- Zr3Au on InGaP2(001): ML-r²SCAN with HSE06 band edges (remark: this method failed a lab check) electron injection barrier 0.66 eV
- TiCrMo₂Pd₂O₁₂ in P4₂/m, No. 84: ML-r²SCAN+U G-modulus 57 GPa
- Sr₀.₅₅Si₀.₃₂Ti₀.₁₃O₁.₄₅ glass: ML-r2SCAN meta-GGA (remark: a learned potential made the glass) dielectric constant κ (static) 11.2
- Ga₀.₉₆Zn₀.₀₄O₁.₄₈ glass: ML-r²SCAN+rVV10 (remark: a learned potential made the glass) ρ 5.25 g/cm³